Output of a DFT surrogate for possibly hypothetical materials (not first-principles results):

Calculations on Mg16Zn2Se15S3 (C2/m) with ML-HSE06+D3 yield an estimated band gap of 2.70 eV.

Calculations on Zr₆TaCl₁₅ (Im3̄m) with ML-HSE06 hybrid DFT yield an estimated band gap of 1.23 eV.

With ML-HSE06 hybrid DFT, we obtain for KSbCl₄ (P2/c) an estimated band gap of 4.09 eV.

Calculations on Ra2Ba2O(O2)3 (P2/m) with ML-HSE06 hybrid DFT yield an estimated band gap of 3.88 eV.

With ML-HSE06 hybrid DFT, we obtain for ScKr₂F₇ (P4mm) an estimated band gap of 4.48 eV.

Calculations on Hf₃B₂As₄P₄O₂₄F₁₀ (P2/c) with ML-HSE06 hybrid DFT yield an estimated band gap of 6.17 eV.

Calculations on Na2CdGeBr6 (C2) with ML-HSE06 hybrid DFT yield an estimated band gap of 3.42 eV.

Calculations on SiTe₂S₈ (P2) with ML-HSE06 hybrid DFT yield an estimated band gap of 2.08 eV.